Values estimated by a neural network for possibly hypothetical materials (not calculations)

ML-r2SCAN with HSE06 band edges predicts that the Ag/c-BN(001) metal-semiconductor junction (remark: this method failed a lab check) has an n-type Schottky barrier of 3.1 eV.
ML-r2SCAN with HSE06 band edges gives the Ti3Cu4/O-terminated diamond(001) metal-semiconductor junction (remark: this method failed a lab check) an n-type Schottky barrier of 3.0 eV.
ML-r2SCAN with HSE06 band edges predicts that the Hf2Ga3/H-terminated diamond(111) metal-semiconductor junction (remark: this method failed a lab check) has an n-type Schottky barrier of 4.8 eV.
ML-r2SCAN with HSE06 band edges gives the NiP3/3C-SiC(110) metal-semiconductor junction (remark: this method failed a lab check) an n-type Schottky barrier of 0.2 eV.
ML-r2SCAN with HSE06 band edges gives the PtTe/Si(001) metal-semiconductor junction, with La segregated at the interface (remark: this method failed a lab check) an n-type Schottky barrier of 0.5 eV.
ML-r2SCAN with HSE06 band edges predicts that the ScB12/GaN(10-10) metal-semiconductor junction (remark: this method failed a lab check) has an n-type Schottky barrier of 0.7 eV.
ML-r2SCAN with HSE06 band edges predicts that NbRh on ZnO(0001) (remark: this method failed a lab check) has an n-type Schottky barrier of -0.6 eV.
ML-r2SCAN with HSE06 band edges gives the PtGe/c-BN(001) metal-semiconductor junction (remark: this method failed a lab check) an n-type Schottky barrier of 3.3 eV.
ML-r2SCAN with HSE06 band edges gives the YB12/diamond(110) metal-semiconductor junction (remark: this method failed a lab check) an n-type Schottky barrier of 4.5 eV.
ML-r2SCAN with HSE06 band edges gives the Co2Si/Si(110) metal-semiconductor junction, with As segregated at the interface (remark: this method failed a lab check) an n-type Schottky barrier of 0.4 eV.
ML-r2SCAN with HSE06 band edges gives Hf5Ge3 on AlN(000-1) (remark: this method failed a lab check) an n-type Schottky barrier of 2.6 eV.
ML-r2SCAN with HSE06 band edges predicts that the Yb3Si5/AlGaN2(000-1) metal-semiconductor junction (remark: this method failed a lab check) has an n-type Schottky barrier of 1.8 eV.
ML-r2SCAN with HSE06 band edges gives the Ti3Pt/BeTe(001) metal-semiconductor junction (remark: this method failed a lab check) an n-type Schottky barrier of 1.8 eV.
ML-r2SCAN with HSE06 band edges predicts that the ScGe/diamond(111) metal-semiconductor junction (remark: this method failed a lab check) has an n-type Schottky barrier of 4.0 eV.
ML-r2SCAN with HSE06 band edges predicts that the VH2/AlP(110) metal-semiconductor junction (remark: this method failed a lab check) has an n-type Schottky barrier of 0.6 eV.
ML-r2SCAN with HSE06 band edges gives Zr2Si on 4H-SiC(000-1) (remark: this method failed a lab check) an n-type Schottky barrier of 1.4 eV.